Estimated by a model fitted to DFT

At the ML-r2SCAN+rVV10 level, ZnSb (010) covered by Fe3Al2Si4 (001) (remark: this method failed a lab check: work of separation) shows a work of separation of 1.85 J/m². According to ML-r2SCAN+rVV10, Mo5Ge3 (100) covered by NiSi (001) has a work of separation of 2.92 J/m². According to ML-r2SCAN+rVV10, TbZn (100) covered by LaCd (100) has a work of separation of 2.18 J/m². At the ML-r2SCAN+rVV10 level, HfPdSn (100) covered by SrPd5 (0001) (remark: this method failed a lab check: work of separation) shows a work of separation of 3.72 J/m². According to ML-r2SCAN+rVV10, Pmmn Cu3Ge(001) on I41/amd Sn(100) has a work of separation of 1.56 J/m². At the ML-r2SCAN+rVV10 level, Ir3Si (001) covered by TbMg (100) shows a work of separation of 4.73 J/m². According to ML-r2SCAN+rVV10, Ta5Si3 (110) covered by Nb3Si (110) has a work of separation of 4.87 J/m². At the ML-r2SCAN+rVV10 level, YbIn (100) covered by Mo3Ge (100) shows a work of separation of 2.94 J/m². According to ML-r2SCAN+rVV10, Ni2Si (100) covered by Y4C5 (110) has a work of separation of 2.98 J/m². According to ML-r2SCAN+rVV10, Co2FeSi (110) covered by TaSi2 (10-10) has a work of separation of 4.17 J/m². At the ML-r2SCAN+rVV10 level, monoclinic ZrO2 (11-1) covered by AgInO2 (01-12) shows a work of separation of 1.52 J/m². According to ML-r2SCAN+rVV10, IrAs3 (100) covered by SrTl (100) (remark: this method failed a lab check: work of separation) has a work of separation of 2.25 J/m². According to ML-r2SCAN+rVV10, VRh3 (111) covered by Mo2C (010) has a work of separation of 4.92 J/m². At the ML-r2SCAN+rVV10 level, Na3Sb (10-10) covered by Ir (100) (remark: this method failed a lab check: work of separation) shows a work of separation of 1.83 J/m². At the ML-r2SCAN+rVV10 level, MoSi2 (001) covered by CrO2 (100) shows a work of separation of 2.78 J/m². According to ML-r2SCAN+rVV10, Pb (111) covered by NbC (100) has a work of separation of 0.98 J/m².